Estimates from a network trained on simulations (not calculations):

the Sr-Ir-Zn compound Sr2IrZn6 [P-3m1, no. 164] was studied in ML-r²SCAN, where its bulk elastic modulus equals 61 GPa.
Co2ThN3 [Cmc21] was studied in ML-r²SCAN, where its bulk elastic modulus equals 157 GPa.
PdIrVS4 [Imma] was studied in ML-r²SCAN, where its bulk elastic modulus equals 115 GPa.
Within ML-r2SCAN+rVV10, ordered CsSe0.5Te0.5 [P2_1/c, no. 14] is found to have a bulk elastic modulus of 13.8 GPa.
Within ML-r²SCAN, Cr9Rh6S11Se9V2 [Cm, no. 8] is found to have a bulk elastic modulus of 92 GPa.
sodium manganese iron oxide (NaMn2FeO6) [C2/m, no. 12] was studied in ML-r2SCAN+U, where its bulk elastic modulus equals 72 GPa.
the Hf-Nb-Al compound HfNbAl2 [Amm2, no. 38] was studied in ML-r²SCAN, where its bulk elastic modulus equals 136 GPa.
ZnMg5Bi4 [P3m1] was studied in ML-r²SCAN, where its bulk elastic modulus equals 39.9 GPa.
the Pd-Cu-Ag compound PdCu4Ag [F-43m, no. 216] was studied in ML-r²SCAN, where its bulk elastic modulus equals 153 GPa.
manganese iron aluminum arsenide (MnFeAl4As6) [P4mm, no. 99] was studied in ML-PBEsol, where its bulk elastic modulus equals 78 GPa.
Within ML-r²SCAN, potassium calcium iridium oxide (K3CaIrO6) [R-3c, no. 167] is found to have a bulk elastic modulus of 59 GPa.
Within ML-r2SCAN+rVV10, calcium zirconium tin sulfide (CaZr8Sn7S24) [C2/c, no. 15] is found to have a bulk elastic modulus of 34.0 GPa.
Within ML-r²SCAN, the Fe-Cu-Ni-Pd compound FeCuNiPd9 [P312, no. 149] is found to have a bulk elastic modulus of 180 GPa.
AsYW2O8 [P2/c] was studied in ML-r²SCAN, where its bulk elastic modulus equals 83 GPa.
Within ML-r2SCAN+rVV10, Na3P7 (trisodium heptaphosphide) [P4_1, no. 76] is found to have a bulk elastic modulus of 21.8 GPa.
Within ML-r²SCAN, chromium selenide (Cr5Se4) [I4/m, no. 87] is found to have a bulk elastic modulus of 56 GPa.
Within ML-r²SCAN, Sc5Al2In3N5 [P42/m] is found to have a bulk elastic modulus of 121 GPa.
the Th-Ir-Cd compound Th5Ir4Cd [P4/m, no. 83] was studied in ML-r²SCAN, where its bulk elastic modulus equals 109 GPa.
Within ML-r²SCAN, ordered Ba0.5Ca0.5Ge [P4mm, no. 99] is found to have a bulk elastic modulus of 37.2 GPa.
CsGeMg2Se4 [I-42m, no. 121] was studied in ML-r2SCAN+rVV10, where its bulk elastic modulus equals 28.4 GPa.
ScMgPd4In2 [R-3m] was studied in ML-r²SCAN, where its bulk elastic modulus equals 126 GPa.
C4Cl3HgTi4Zr2 [P-3m1, no. 164] was studied in ML-PBEsol, where its bulk elastic modulus equals 70 GPa.
Within ML-r²SCAN, BH3KLaO10P2 [C2/c, no. 15] is found to have a bulk elastic modulus of 61 GPa.
Within ML-r2SCAN+rVV10, As2Ir2STe [P2_1, no. 4] is found to have a bulk elastic modulus of 169 GPa.
Within ML-r²SCAN, BBe2Ga3Ni6P6U3 [P2/m, no. 10] is found to have a bulk elastic modulus of 136 GPa.
Within ML-r²SCAN, Sr3Pd4Ag4 [Immm] is found to have a bulk elastic modulus of 69 GPa.
YSi2AgRuRh [Cmmm] was studied in ML-r²SCAN, where its bulk elastic modulus equals 150 GPa.
Pb3Ir4Fe6HfO20 [C2/m] was studied in ML-r²SCAN, where its bulk elastic modulus equals 148 GPa.
Within ML-r²SCAN, the La-Hf compound La4Hf3 [R-3, no. 148] is found to have a bulk elastic modulus of 39.7 GPa.
Within ML-r²SCAN, Rb7Cu3O8 [P1] is found to have a bulk elastic modulus of 28.5 GPa.
Within ML-r²SCAN, actinium iridium osmium oxide (Ac12IrOsO24) [P1, no. 1] is found to have a bulk elastic modulus of 111 GPa.
Within ML-r²SCAN, FeAlGa6 [P4/mmm] is found to have a bulk elastic modulus of 80 GPa.